Machine-learning estimates, not calculations

ML-r²SCAN+rVV10 run on zinc telluride (111)B/hexagonal cadmium selenide (0001)A interface finished: work of separation = 1.26 J/m²
ML-r²SCAN+rVV10 run on Fm-3m NaBr(100) on P63mc CdS(10-10) finished: work of separation = 0.3 J/m²
ML-r²SCAN+rVV10 run on sodium magnesium fluoride (010)/beryllium diphosphide (110) interface finished: work of separation = 0.36 J/m²
ML-r²SCAN+rVV10 run on HoTl(110)/Pd4Se(100) interface finished: work of separation = 3.58 J/m²
ML-r²SCAN+rVV10 run on dinickel boride (101)/yttrium scandate (100) interface (remark: this method failed a lab check: work of separation) finished: work of separation = 1.8 J/m²
ML-r²SCAN+rVV10 run on C2/m Y2Si2O7(110) on P63mc AlN(11-20) finished: work of separation = 1.82 J/m²
ML-r²SCAN+rVV10 run on LaMg2(110)/LiTa3O8(110) interface (remark: this method failed a lab check: work of separation) finished: work of separation = 1.53 J/m²
ML-r²SCAN+rVV10 run on Ta4AlC3(0001)/TbHg(100) interface finished: work of separation = 3.35 J/m²
ML-r²SCAN+rVV10 run on protactinium(110)/BaNbO3(100) interface finished: work of separation = 2.95 J/m²
ML-r²SCAN+rVV10 run on R-3m Bi(0001) on P-3m1 HfTe2(0001) finished: work of separation = 0.33 J/m²
ML-r²SCAN+rVV10 run on Fm-3m ZrN(100) on Cmc21 K2S3(010) (remark: this method failed a lab check: work of separation) finished: work of separation = 1.68 J/m²
ML-r²SCAN+rVV10 run on AgMg(110)/magnesium oxide (001) (rock salt structure) (remark: this method failed a lab check: a work of adhesion's change between two substrates) finished: work of separation = 0.55 J/m²
ML-r²SCAN+rVV10 run on YRh2(100)/silver zinc tin sulfide (103) interface (remark: this method failed a lab check: work of separation) finished: work of separation = 3.15 J/m²
ML-r²SCAN+rVV10 run on nickel antimonide (10-11)/zirconium diboride (0001) interface finished: work of separation = 3.69 J/m²
ML-r²SCAN+rVV10 run on pentaniobium trisilicide (101)/zirconium monotelluride (10-11) interface finished: work of separation = 3.4 J/m²
ML-r²SCAN+rVV10 run on Hf3Te2(001)/Ag3Sn(100) interface finished: work of separation = 0.57 J/m²
ML-r²SCAN+rVV10 run on palladium(110)/BiCuS2(001) interface (remark: this method failed a lab check: work of separation) finished: work of separation = 1.98 J/m²
ML-r²SCAN+rVV10 run on aluminum(001)/niobium monoboride (111) (CrB structure) (remark: this method has passed no lab check, and failed one on pairs that react) finished: work of separation = 3.49 J/m²
ML-r²SCAN+rVV10 run on rhodium(001)/O-terminated PtCoO2(0001) (delafossite structure) (remark: this method has passed no lab check, and failed one on pairs that react) finished: work of separation = 3.2 J/m²
ML-r²SCAN+rVV10 run on LuMg(110)/titanium monosilicide (110) interface finished: work of separation = 2.77 J/m²
ML-r²SCAN+rVV10 run on hafnium digermanide (010)/ruthenium(10-11) interface finished: work of separation = 4.53 J/m²
ML-r²SCAN+rVV10 run on zinc aluminum telluride (100)/strontium pyroniobate (010) interface finished: work of separation = 0.19 J/m²
ML-r²SCAN+rVV10 run on manganese bismuth (10-10)/aluminum antimonide (110) interface (remark: this method failed a lab check: work of separation) finished: work of separation = 1.25 J/m²
ML-r²SCAN+rVV10 run on lanthanum fluorosulfide (001)/Si3Ge(110) [diamond structure (100)] interface finished: work of separation = 0.99 J/m²